Machine-learning estimates, not calculations

Q: What does surrogate r²SCAN+rVV10 give for hexagonal Zr$_{2}$InN (10-10)/trigonal PtSe$_{2}$ (0001)?
A: The work of separation is 1.16 J/m2.

Task: estimate the surrogate r²SCAN+rVV10 result for cubic Ag (110)/cubic ThTe (110).
Answer: work of separation 1.63 J/m2

Task: estimate the surrogate r²SCAN+rVV10 result for P6/mmm TaB2(10-11) on Pm-3m TiRu(111).
Answer: work of separation 3.92 J/m2

Task: estimate the surrogate r²SCAN+rVV10 result for tetragonal PaAs$_{2}$ (001)/orthorhombic Sb$_{2}$Se$_{3}$ (100) (remark: this method failed a lab check: work of separation).
Answer: work of separation 0.54 J/m2